Surrogate-model predictions

Formula; Space group; Case; Method; Remark; Result
monoclinic HfO2; P21/c; interstitial N next to interstitial N; surrogate HSE; shallow levels aren't counted; transition level above valence band (+4/+2) 1.18 eV
diamond cubic Si; Fd-3m; interstitial vanadium (V, which isn't a vacancy) next to interstitial vanadium (V, which isn't a vacancy); estimated HSE; -; binding energy (positive if they attract) (Fermi level at the conduction band's bottom) 1.5 eV
bixbyite In2O3; Ia-3; vacancy of O next to interstitial Na; ML-estimated HSE; -; binding energy (positive if they attract) (between neutral defects) -0.03 eV
beta-gallia; No. 12; C-C pair (C_{i}–C_{i}); ML-HSE; -; binding energy (positive if they attract) (Fermi level at the host's own trapped hole's level) -3.18 eV
titania; No. 136; migration of the Ni interstitial, rutile, 4+ charge state; estimated r²SCAN; -; migration barrier 1.26 eV
2H-WS2; P63/mmc; Nb on W's site next to Ta on W's site; surrogate HSE; shallow levels aren't counted; transition level above valence band (-1/-2) 0.38 eV
4H-SiC; P63mc; Cl on C's site next to S on C's site; ML-predicted HSE; shallow levels aren't counted; transition level above valence band (0/-1) 3.02 eV
zinc(II) sulfide; No. 216; migration of the vanadium interstitial, zinc-blende, neutral charge state; estimated r²SCAN; -; migration barrier 1.03 eV
gallium antimonide; -; Mg-H pair (Mg_{Ga}–H_{i}); ML-HSE; -; binding energy (positive if they attract) (Fermi level at the valence band's top) 0.5 eV
β-silicon nitride; No. 176; Sc-Zr pair (Sc_{Si}–Zr_{Si}); ML-HSE; -; binding energy (positive if they attract) (between neutral defects) 0.15 eV
Cu2O; Pn-3m; vanadium migration by the interstitial mechanism, cuprite, charge +5; estimated r²SCAN; -; migration barrier 0.95 eV
antiferrodistortive strontium titanium oxide; -; N-Sr pair (N_{O}–Sr_{O}); ML-predicted HSE; -; binding energy (positive if they attract) (Fermi level at mid-gap) 0.81 eV
HfZrO4; Pc; Be on Zr's site next to Zn on Zr's site, an ordered alloy; ML-estimated HSE; -; binding energy (positive if they attract) (Fermi level at the conduction band's bottom) -0.36 eV
wurtzite GaN; P63mc; Te on N's site next to interstitial C; ML-estimated HSE; -; binding energy (positive if they attract) (Te_N(+1) + C_i(+1) → Te_N–C_i(+2)) -0.45 eV
monoclinic ZrO2; P21/c; interstitial Co next to interstitial Na; surrogate HSE; shallow levels aren't counted; transition level above valence band (+2/+1) 3.8 eV
2H-tungsten diselenide; -; P-Ni pair (P_{W}–Ni_{i}); ML-HSE; -; binding energy (positive if they attract) (between neutral defects) 1.3 eV